Estimates for ideal, clean interfaces

{"compound": "ScPt (110)/Mg₃Sb₂ (10-11) interface", "method": "estimated r²SCAN+rVV10", "remark": "this method failed a lab check: work of separation", "W_sep [J m⁻²]": 1.4}
{"compound": "ZrIr₃ (111)/Ca₅P₃O₁₂F (0001) interface", "method": "estimated r²SCAN+rVV10", "remark": "this method failed a lab check: work of separation", "W_sep [J m⁻²]": 1.24}
{"compound": "Pd₂Si (10-10)/BiPO₄ (10-10) interface", "method": "estimated r²SCAN+rVV10", "remark": "this method failed a lab check: work of separation", "W_sep [J m⁻²]": 1.07}
{"compound": "t-ZrO₂ (001)/NdB₃O₆ (10-1) interface", "method": "estimated r²SCAN+rVV10", "W_sep [J m⁻²]": 1.33}
{"compound": "Y₂BiO₂ (001)/PdHg (101) interface", "method": "estimated r²SCAN+rVV10", "W_sep [J m⁻²]": 2.58}
{"compound": "CaAgAs (0001)/RbHoS₂ (0001) interface", "method": "estimated r²SCAN+rVV10", "W_sep [J m⁻²]": 0.9}
{"compound": "YGa₂ (0001)/Ta₅Si₃ (211) interface", "method": "estimated r²SCAN+rVV10", "W_sep [J m⁻²]": 2.83}
{"compound": "Fm-3m Ba2MgWO6(100) on Fd-3m ZnGa2O4(100)", "method": "estimated r²SCAN+rVV10", "W_sep [J m⁻²]": 1.96}
{"compound": "P-3m1 CaMg2Bi2(0001) on R-3c AlF3(0001)", "method": "estimated r²SCAN+rVV10", "W_sep [J m⁻²]": 1.06}
{"compound": "Ti₈Se₃ (20-1)/Pt₂Si (101) interface", "method": "estimated r²SCAN+rVV10", "W_sep [J m⁻²]": 4.26}
{"compound": "F-43m BeS(110) on Pnma SrZnO2(001)", "method": "estimated r²SCAN+rVV10", "W_sep [J m⁻²]": 1.43}
{"compound": "LaRh (001)/VRh₃ (100) interface", "method": "estimated r²SCAN+rVV10", "W_sep [J m⁻²]": 3.33}
{"compound": "Fddd TiSi2(001) on R-3m RbSmSe2(10-11)", "method": "estimated r²SCAN+rVV10", "remark": "this method failed a lab check: work of separation", "W_sep [J m⁻²]": 0.68}
{"compound": "Ti₂AlC (0001)/Sm₂O₂Te (103) interface", "method": "estimated r²SCAN+rVV10", "remark": "this method failed a lab check: work of separation", "W_sep [J m⁻²]": 2.32}
{"compound": "Pt₃Si (10-1)/Cu₂CdSnTe₄ (101) interface", "method": "estimated r²SCAN+rVV10", "remark": "this method failed a lab check: work of separation", "W_sep [J m⁻²]": 1.55}
{"compound": "Cr₂AlC (0001)/PrB₆ (111) interface", "method": "estimated r²SCAN+rVV10", "W_sep [J m⁻²]": 4.04}
{"compound": "CuPd (110)/YPO₄ (100) (zircon type) interface", "method": "estimated r²SCAN+rVV10", "remark": "this method failed a lab check: a work of adhesion's change between two substrates", "W_sep [J m⁻²]": 0.85}
{"compound": "CoSn (10-10)/V (111) interface", "method": "estimated r²SCAN+rVV10", "W_sep [J m⁻²]": 4.16}
{"compound": "P6/mmm BaAg5(0001) on R-3m Sb(0001)", "method": "estimated r²SCAN+rVV10", "W_sep [J m⁻²]": 0.92}
{"compound": "Sn (100)/NdZn (100) interface", "method": "estimated r²SCAN+rVV10", "W_sep [J m⁻²]": 2.13}
{"compound": "Ag₂O (100)/MgSb₂O₆ (100) interface", "method": "estimated r²SCAN+rVV10", "W_sep [J m⁻²]": 1.63}
{"compound": "Im-3m Fe(110) on C2/m As2Te3(001)", "method": "estimated r²SCAN+rVV10", "remark": "this method failed a lab check: work of separation", "W_sep [J m⁻²]": 2.22}
{"compound": "P63/mmc Tc(10-10) on I41/amd Mo2N(001)", "method": "estimated r²SCAN+rVV10", "W_sep [J m⁻²]": 4.26}
{"compound": "F-43m ZnSe(110) on Pnma CaZrO3(010)", "method": "estimated r²SCAN+rVV10", "W_sep [J m⁻²]": 0.9}